# Estimates from a network trained on simulations for real and hypothetical materials (not calculations)

amorphous As37Ge41Te22 by ML-r²SCAN (remark: a learned potential made the glass) => static relative permittivity 24.3